Properties predicted by machine learning for known or invented materials:

InPtZn2(001) slab (Pmmn, orthorhombic) by ML-RPBE -> E_ads(H) from RPBE 0.09 eV
Ba2Fe3IrSi4(110) slab (P4mm, tetragonal) by ML-r2SCAN meta-GGA -> r2SCAN-calculated fluorine adsorption energy ΔE_F -2.20 eV
Ga8O14Sn(100) slab (C2/m, monoclinic) by ML-RPBE -> E_ads(C) from RPBE 4.80 eV
Ca2GaNi2(100) slab (C2/c, monoclinic) by ML-r2SCAN meta-GGA -> ΔE_H2O* (r2SCAN) -0.83 eV
NiCu4P2 (P63cm), (10-10) surface by ML-BEEF-vdW, on RPBE's structures -> adsorption energy ΔE_H calculated with the BEEF-vdW functional -0.17 eV
C3HfTi2(10-12) slab (P-3m1, trigonal) by ML-r2SCAN meta-GGA -> ΔE_HCOO* (r2SCAN) -1.69 eV
ordered Ti1.5Zr0.5F(10-10) slab (P63/mmc, hexagonal) by ML-r2SCAN meta-GGA -> ΔE_CO* (r2SCAN) -3.09 eV
YSc2 (P1), (010) surface by ML-r2SCAN meta-GGA -> ΔE_NH3* (r2SCAN) -1.19 eV